# Predictions of a model fitted to DFT for known or invented materials (not calculations)

[ML-HSE06] Ca3Cu2Zn2As4 (P-3m1), O on As's site (remark: further charges may be stable): acceptor level (0/−) above Ev = 0.09 eV